Estimated by a model fitted to DFT

We ran estimated r2SCAN+rVV10 on P-43m Cu3NbS4(100)/Cmcm Gd3NbO7(010) and found that its work of separation is 1 J/m2.

When P63/mmc Ta4AlC3(0001)/P-3m1 SrMg2As2(0001) is calculated with estimated r2SCAN+rVV10 (remark: this method failed a lab check: work of separation), the work of separation is 1.8 J/m2.

When Fm-3m VN(100)/Pm-3n V3Sn(111) is calculated with estimated r2SCAN+rVV10, the work of separation is 3.2 J/m2.

We ran estimated r2SCAN+rVV10 on I4/m Hf5Te4(110) on Fm-3m NaBr(100) (remark: this method failed a lab check: work of separation) and found that its work of separation is 0.3 J/m2.

When Pm-3m TmTl(100)/Pm-3m LaPd3(100) is calculated with estimated r2SCAN+rVV10, the work of separation is 3.6 J/m2.

When C2221 BaNb2O6(001)/Fm-3m LaN(100) is calculated with estimated r2SCAN+rVV10, the work of separation is 1.8 J/m2.

We ran estimated r2SCAN+rVV10 on Pm-3m CoGa(110) on P63/mmc PtSn(10-11) and found that its work of separation is 2.4 J/m2.

When P63/mcm Hf5Al3N(0001)/P-3m1 HfTe2(0001) is calculated with estimated r2SCAN+rVV10, the work of separation is 1.3 J/m2.

When Fm-3m LuS(100)/Pm-3m YbIn(100) is calculated with estimated r2SCAN+rVV10, the work of separation is 1.5 J/m2.

When I4/mcm Hf2Si(001)/Ibam V6Si5(110) is calculated with estimated r2SCAN+rVV10, the work of separation is 4.2 J/m2.

We ran estimated r2SCAN+rVV10 on P42/nmc ZrO2(100)/P-31m PbSb2O6(10-11) and found that its work of separation is 1.7 J/m2.

We ran estimated r2SCAN+rVV10 on P213 PtAl(110) on I-42d CuInS2(101) (remark: this method failed a lab check: work of separation) and found that its work of separation is 1.6 J/m2.

We ran estimated r2SCAN+rVV10 on Pm-3m TiRu(100)/Pn-3m SiC2N4(100) (remark: this method failed a lab check: work of separation) and found that its work of separation is 2.5 J/m2.

When I4/mcm CoSn2(110)/Fddd TiGe2(111) is calculated with estimated r2SCAN+rVV10, the work of separation is 1.8 J/m2.

When P63/mmc Ru(0001)/I4122 CdAs2(110) is calculated with estimated r2SCAN+rVV10 (remark: this method failed a lab check: work of separation), the work of separation is 2.8 J/m2.

We ran estimated r2SCAN+rVV10 on Cmcm TaB(001) on P63/mmc Tc(10-10) and found that its work of separation is 6.1 J/m2.

When Pnma NiSi(011)/P4/nmm AgLaOS(001) is calculated with estimated r2SCAN+rVV10 (remark: this method failed a lab check: work of separation), the work of separation is 2 J/m2.

When Pnma SrHfO3(101)/Cmc21 SrBi2Ta2O9(100) is calculated with estimated r2SCAN+rVV10, the work of separation is 1.9 J/m2.

We ran estimated r2SCAN+rVV10 on R-3m Ti5Al2C3(0001)/Pm-3m MgAu(111) and found that its work of separation is 3.1 J/m2.

We ran estimated r2SCAN+rVV10 on P21/m TaSe3(10-1) on Cmce LaOS(110) (remark: this method failed a lab check: work of separation) and found that its work of separation is 0.4 J/m2.

When P63/mcm Y5Si3(10-10)/Fm-3m PbS(100) is calculated with estimated r2SCAN+rVV10 (remark: this method failed a lab check: work of separation), the work of separation is 2.4 J/m2.

When Pm-3m ScAl3(110)/Im-3m Fe(110) is calculated with estimated r2SCAN+rVV10, the work of separation is 3.7 J/m2.

When Pm-3m TiIr3(110)/Pnma MoO3(100) is calculated with estimated r2SCAN+rVV10 (remark: this method failed a lab check: work of separation), the work of separation is 2.1 J/m2.

We ran estimated r2SCAN+rVV10 on Pm-3n Nb3Ge(111)/Fm-3m Co2MnSn(111) and found that its work of separation is 4.8 J/m2.

We ran estimated r2SCAN+rVV10 on Fm-3m VH2(111) on R-3m B6O(10-11) (remark: this method failed a lab check: work of separation) and found that its work of separation is 2.8 J/m2.

When P21 HfZrO4(001) [ferroelectric hafnia (100)]/P63mc CdSe(11-20) is calculated with estimated r2SCAN+rVV10, the work of separation is 0.8 J/m2.

We ran estimated r2SCAN+rVV10 on P-3m1 CaZn2As2(0001)/I4/mmm Ba2ZrS4(001) and found that its work of separation is 0.7 J/m2.

We ran estimated r2SCAN+rVV10 on a film of Sc(0001) on BeO(10−10) (wurtzite type) (remark: this method failed a lab check: a work of adhesion's change between two substrates) and found that its work of separation is 1 J/m2.

When P6/mmm TiB2(0001)/Im-3m Cs(110) is calculated with estimated r2SCAN+rVV10, the work of separation is 1.3 J/m2.

We ran estimated r2SCAN+rVV10 on P4/mmm PdHg(110)/F-43m AlP(110) (remark: this method failed a lab check: work of separation) and found that its work of separation is 1.3 J/m2.

We ran estimated r2SCAN+rVV10 on P4/mbm Hf3Si2(100)/Fd-3m HfMo2(110) and found that its work of separation is 4.2 J/m2.

We ran estimated r2SCAN+rVV10 on Pnma IrGe(011)/Pc Ag2ZnSiO4(010) (remark: this method failed a lab check: work of separation) and found that its work of separation is 2 J/m2.